ML-r2SCAN+rVV10 predicts that the (061) facet of MoPaSi₂ (space group Cmcm, #63) has an E_vac − E_F of 4.04 eV.

ML-DFT-r2SCAN gives AgFeLa₂C (space group I4₁/amd, #141) a plasma frequency ω_p of 2.61 eV.

ML-DFT-r2SCAN predicts that a dilute Ag solute in Al (space group Fm-3m) has a solution energy relative to the elemental solute of 0.21 eV.

ML-r2SCAN+rVV10 predicts that the tetragonal ZnF₂(100)/cubic C(110) interface (remark: this method failed a lab check) has a work of interfacial separation of 1.19 J/m^2.

ML-DFT-r2SCAN predicts that Al6Ni5C2O18 (space group Pmma) has an electronic part of the relative permittivity (ε_el) of 3.59.

ML-r2SCAN on a learned potential's paths predicts that Cl migration by the interstitial mechanism in C2Cl4F2 (space group P21/c) (charge: 2, path: the easiest) has an activation energy for migration of 0.38 eV.

ML-DFT-r2SCAN predicts that the (11-20) surface of LiRhS2 (space group P3m1) has an IP of 5.12 eV.

ML-r2SCAN+rVV10 gives amorphous iron-silicon (53 at.% Fe and 47 at.% Si, ρ = 2.670 g/cm³) (remark: a learned potential made the glass) a Young's modulus E of 217 GPa.

ML-DFT-r2SCAN gives the (001) facet of Al₄SiC₄ (space group Pnnm, #58) a surface energy σ of 1.90 J/m^2.

ML-r2SCAN with HSE06's shift predicts that a-(Te₀.₇Si₀.₃)O₂ (remark: a learned potential made the glass; this method failed a lab check) has an estimated Tauc-plot optical bandgap of 3.68 eV.

ML-r2SCAN+rVV10 predicts that the (0001) facet of Ge₂In₂Se₅ (space group P-3m1, #164) has an E_vac − E_F of 5.11 eV.

ML-DFT-r2SCAN predicts that Al₂Ga₂ScIn (space group P-3m1, #164) has an estimated band gap of 0.00 eV.

ML-DFT-r2SCAN predicts that La2Zr2Al5Ag7Pd2 (space group I-42m) has an estimated band gap of 0.00 eV.

ML-r2SCAN, quasi-harmonic to first order predicts that HfPtO₄ (space group Imma, #74) has an average linear CTE at 300 K (r2SCAN) of 2.5 ppm/K.

ML-DFT-HSE06 gives the (100) facet of Ruddlesden-Popper Pb₃Ba₄O₁₀ (from the bulk band edges) an IP of 5.39 eV.

ML-DFT-r2SCAN gives Ti₁₀AlLa₆Se₆S₂₀ (space group C2/m, #12) a heat of formation of -1.84 eV/atom.